Learned estimates of DFT results for known or invented materials (not simulated directly)

Formula	Space group	System	Functional	Remark	Result
interface between a-Ge$_2$Ta$_2$O$_9$ and 1L WS$_2$	-	-	ML-r2SCAN with hybrid band edges	a learned potential made the glass; this method failed a lab check	CBO (Ge$_2$Ta$_2$O$_9$ − WS$_2$) 0.83 eV
YScO3/LaSc0.75Y0.25O3 on Ca0.5Pb0.5Sn0.5Ti0.5O3(001)	-	-	an ML model of a dielectric-dependent hybrid + spin-orbit coupling	this method failed a lab check	VBO (YScO$_3$ − LaSc$_{0.75}$Y$_{0.25}$O$_3$) 0.01 eV
C(0001) [P6$_3$/mmc] deposited on Sr$_2$Ge(100) [Pnma]	-	-	ML-r2SCAN+rVV10 with HSE06 band edges	this method failed a lab check	n-SBH 0.80 eV
BiRh3Te5	P2/m	-	ML-r2SCAN	-	Drude plasma frequency 2.90 eV
Gd$_2$O$_3$(110) [Ia$\bar{3}$] covered by LaFeO$_3$(100) [Pnma]	-	-	ML-r2SCAN+rVV10	this method failed a lab check	interfacial work of separation 1.60 J m-2
YNiO$_5$P	P$\bar{1}$	($\bar{1}$12) surface plane, from the bulk band edges	ML-HSE06	-	E$_{vac}$ − E$_{VBM}$ 8.03 eV
Sr2UO2(PO4)2	P-1	-	ML-r2SCAN	without LO-TO splitting	highest Γ-point phonon frequency 1131 cm-1
Sc$_3$YbO$_6$	P2$_1$/m	-	ML-r2SCANh	-	ε$_∞$ 4.23